## niobium iron selenide (NbFeSe) (P4/nmm, tetragonal), (001) facet
an ML model of the study of adsorption in HSE06 (starting from r²SCAN's structures) results
HSE06 ΔE$_{ads}$(O): 2.4 eV

## Zr3GaN2 (P63/mmc), (0001) surface
ML-r²SCAN results
E$_{ads}$(H) from r2SCAN: -1.5 eV

## La-Pt-In compound La$_2$Pt$_9$In (Cmmm, orthorhombic), (010) facet
ML-r²SCAN results
E$_{ads}$(H) from r2SCAN: -0.8 eV

## gallium vanadium oxide (Ga$_2$VO$_6$) (C2/c, monoclinic), (110) facet
an ML model of the study of adsorption in HSE06+D4 (starting from r²SCAN's structures) results
adsorption energy E$_{ads}$ of OH calculated using HSE06 with the D4 dispersion correction: 1.5 eV